Surrogate-model predictions

formula, symmetry, case, theory, remark, result
wurtzite GaN, P63mc, C on N's site next to Ca on Ga's site, surrogate HSE06, shallow levels aren't counted, transition level above valence band (0/-1) 0.84 eV
c-silicon, -, defect pair of a Na interstitial defect and a Na interstitial defect, ML-HSE06, shallow levels aren't counted, transition level above valence band (+2/0) 0.98 eV
4H-silicon carbide, P63mc, defect pair of a Ti substitutional on Si and a C antisite on the Si site, ML-estimated HSE06, shallow levels aren't counted, transition level above valence band (0/-1) 2.83 eV
2H-molybdenum disulfide, -, defect pair of a H interstitial defect and a Ca substitutional on Mo, estimated HSE06, shallow levels aren't counted, transition level above valence band (0/-1) 0.22 eV
ordered Hf0.5Zr0.5O2, Pc, "defect pair of a Sr substitutional on Hf and a Na substitutional on Hf, an ordered alloy", surrogate HSE06, shallow levels aren't counted, transition level above valence band (0/-1) 1.02 eV
InGaZnO4 (IGZO), P2/m, "defect pair of a Cd substitutional on In and a Ca substitutional on In, an ordered alloy", ML-predicted HSE06, shallow levels aren't counted, transition level above valence band (+1/0) 0.21 eV
beta-gallium oxide, -, defect pair of a Sn substitutional on Ga and a Mn substitutional on Ga, surrogate HSE06, shallow levels aren't counted, transition level above valence band (+1/0) 2.37 eV
Si2N2O, Cmc21, Cl on N's site next to a vacancy of Si, ML-HSE06, shallow levels aren't counted, transition level above valence band (0/-2) 3.54 eV